cubic Fe6NiOH2 [Fm-3m, #225] by ML-r²SCAN → absorption cross section per unit volume of a small sphere in water from 400 to 700 nm 15.9 μm²/μm³